crystal & space group & functional & mean sound speed [km/s] \\
\hline
HfTi3S8 & P1 & ML-r2SCAN meta-GGA & 2.79 \\
Ta6NbZn4W5 & No. 123 & ML-r2SCAN meta-GGA & 2.47 \\
TiC2 & No. 70 & ML-r2SCAN meta-GGA & 6.62 \\
CaPd2Pb & No. 225 & ML-r2SCAN meta-GGA & 1.67 \\